F-43m BP(110) on P63/mmc LiO(10-12), fit 2 | ML-r2SCAN+rVV10 (remark: this method failed a lab check) | work of separation 3.0 J/m²
cubic InP (110) on tetragonal SrWO4 (001) | ML-r2SCAN+rVV10 with HSE06 band edges | E_v(InP) - E_v(SrWO4) 3.3 eV